## ScTe3 [Cmcm], (010) surface plane
ML-r2SCAN+rVV10 results
WF: 5.06 eV

## GaAs0.0625Sb0.9375/AlP0.375Sb0.625 heterostructure, (001) orientation, at the in-plane lattice constant of GaSb
ML-HSE06 + spin-orbit coupling results
remark: this method failed a lab check
valence band offset ΔE_v (positive if lower in AlP0.375Sb0.625): 0.54 eV

## Zr34W2O37 [Amm2], neutral vacant O site, O-rich
ML-r2SCAN results
defect formation energy: 4.49 eV

## KRa3InAg6Ge3Se14 [R3]
ML-r2SCAN results
shear elastic modulus: 13.4 GPa

## rock-salt LiF(100)/tetragonal CuAu(101) junction
ML-r2SCAN+rVV10 results
remark: this method failed a lab check
work of separation per unit area: 0.47 J/m2

## CoCu3P2 [P21]
ML-r2SCAN+rVV10 results
estimated band-gap energy: 0.00 eV

## amorphous Sb81La19 oxide
ML-r2SCAN results
remark: a learned potential made the glass
formation energy E_f: -2.07 eV/atom

## Mn3PtF8 [C222]
ML-HSE06 results
estimated band-gap energy: 3.12 eV

## Hf3Si2/AlN(0001)
ML-r2SCAN results
interfacial energy per unit area (γ_int): 2.16 J/m2

## CaLaPt [P4/nmm]
ML-r2SCAN results
plasma frequency ω_p: 3.41 eV

## CoAs on GaN(10-10)
ML-r2SCAN with HSE06 band edges results
remark: this method failed a lab check
electron injection barrier: 1.00 eV

## P41212 MgAs4(101) on R-3c Al2O3(0001)
ML-r2SCAN+rVV10 with HSE06 band edges results
valence band offset ΔE_v (positive if lower in Al2O3): 3.18 eV

## amorphous C47Te53 at 1.991 g/cm³
ML-r2SCAN+rVV10 results
remark: a learned potential made the glass
elastic modulus (E): 38.2 GPa

## Zr3Zn2 [C2/m]
ML-r2SCAN results
bulk modulus B: 103 GPa

## Ba2WO5 [Pnma]
ML-r2SCAN+rVV10 results
shear elastic modulus: 51 GPa

## Tm2O3 [P21/c], (001) surface plane, from the bulk band edges
ML-r2SCAN+rVV10 results
remark: 4f levels left out
ionisation energy: 6.14 eV

## TiZn2 on AlGaN2(000-1)
ML-r2SCAN with HSE06 band edges results
remark: this method failed a lab check
electron injection barrier: 1.69 eV

## SrC2 [C2/m]
ML-r2SCAN results
bulk modulus B: 46.6 GPa

## Ni3Mn on amorphous ZrO2
ML-r2SCAN results
remark: a learned potential made the glass
work of separation with slabs frozen at the interface geometry: 1.88 J/m2

## TiAl(101) on Mo-ended Mo2B(001) (CuAl2 structure)
ML-r2SCAN+rVV10 results
remark: this method failed a lab check
interface separation energy: 4.54 J/m2

## amorphous S72N18H10 at 2.364 g/cm³
ML-r2SCAN+rVV10 results
remark: a learned potential made the glass
ΔE_f: 0.16 eV/atom

## tetragonal Sn(100)/monoclinic Pb2O3(10-1)
ML-r2SCAN+rVV10 with HSE06 band edges results
remark: this method failed a lab check
electron injection barrier: 0.32 eV

## Ac3Sc3Fe2O12 [Pmmn]
ML-r2SCAN+U results
electron effective mass: 18.7 mₑ

## Ta2Co3Ni2 [C2/m]
ML-r2SCAN, quasi-harmonic to first order results
r²SCAN orientation-averaged coefficient of linear thermal expansion at 300 K: 8.5 ppm/K

## Y4NiTe3 [Cmmm]
ML-r2SCAN+rVV10 results
bulk modulus B: 61 GPa

## La6Al2BiO [Fm-3m]
ML-r2SCAN results
ΔE_f: -1.02 eV/atom

## Sb31C10S59 glass
ML-r2SCAN+rVV10 results
remark: a learned potential made the glass
elastic modulus (E): 18.6 GPa

## Tb5Al2Bi2 [Cmce]
ML-PBEsol results
bulk modulus B: 60 GPa

## Li16Ta3Bi9S4O48 [P1]
ML-r2SCAN results
bulk modulus B: 69 GPa

## Pd6CuAs [I4/mmm], Cu_Pd–Pd_Cu double antisite, charge: 0
ML-r2SCAN results
site-exchange energy for two neighboring atoms: 0.11 eV

## AlInP4S13 [P-1], (100) surface plane, from the bulk band edges
ML-HSE06 results
ionisation energy: 6.90 eV

## W3Zn2Si4 [C2], (001) surface plane
ML-r2SCAN results
C adsorption energy (r2SCAN): 1.82 eV